In place of calculations or measurements, all entries below give a machine-learned model's estimate of what the named method would yield. Some random noise has been added.

[surrogate DFT (r2SCAN)] The relaxed separation work (lower of the values for leaving the impurity on the film or on the substrate) for Sb(0001) bonded to Sc2O3(110) with 2.9e14 atoms/cm² of boron in between (remark: not checked against measurements) is about 0.7 J m-2.
For NiAl(110) bonded to V2C(111) with 1.3e15 chlorine atoms per square centimetre in between (remark: this method has passed no lab check, and failed one on pairs that react), the surrogate r²SCAN+rVV10 film-substrate work of separation (including relaxation, with the impurity remaining on the surface where it is more stable) is 1.9 J m-2.
The entry for Pd on Si(100) with nitrogen at a site normally held by Si at the interface (remark: an idealized interface) records the surrogate DFT (r2SCAN) dopant segregation energy (best interface site relative to the semiconductor interior, negative if the interface is preferred) as -2.98 eV.
The separation energy per unit area (after relaxation, impurity kept on the side that minimizes the energy) for the Re(0001)/Mo2N(001) junction incorporating an amount of fluorine equivalent to 1/2 ML (remark: this method has passed no lab check, and failed one on pairs that react), according to surrogate r²SCAN+rVV10, is 1.2 J m-2.
Turning to the Nb(110)/Ru-terminated RuSi(111) interface with zirconium at 9.4 atoms per nm² (remark: not checked against measurements), the surrogate DFT (r2SCAN) relaxed work of separation amounts to 2.9 J m-2.
The surrogate hybrid DFT (HSE06) data give the binding energy Eb for neutral defects (positive means attraction) for a pair made of a Ba substitutional on Al and a Bi substitutional on As in B3 aluminum arsenide as 0.3 eV.
The surrogate hybrid DFT (HSE06) value of the association energy (neutral pair from neutral constituents, positive = bound) for a silicon atom occupying a tungsten lattice site next to a cadmium atom occupying a tungsten lattice site in 2H-WS2 is 1.4 eV.
In surrogate hybrid DFT (HSE06), the total association energy (energy released when the vacancy and all dopants come together, all species neutral) associated with a vacancy whose nearest neighbours include three Sn and one S in diamond-cubic Ge (Fd-3m) is 3.76 eV.
If you need the relaxed interfacial work of separation for an interface holding 6.4 sulfur atoms per square nanometre between Sn(100) and TaC(001) (remark: this method has passed no lab check, and failed one on pairs that react), surrogate r²SCAN+rVV10 gives 1.0 J m-2.
Evaluating the trapping energy (energy released when the neutral cluster binds one more neutral interstitial) for one scandium atom in an interstitial position attached to a complex of one vacancy and two N on adjoining lattice sites in diamond cubic Si with surrogate hybrid DFT (HSE06) gives 4.09 eV.
The entry for Ag(001) deposited over hydrogen at 14.0 atoms per nm² on SnO2(110) (remark: not checked against measurements) records the surrogate DFT (r2SCAN) work of separation as 0.0 J m-2.
The table lists the surrogate hybrid DFT (HSE06) association energy (energy cost of separating the pair) for neutral defects for Zn on Si's site next to interstitial Ag in zinc-blende SiGe (F-43m, an ordered alloy) as 1.54 eV.
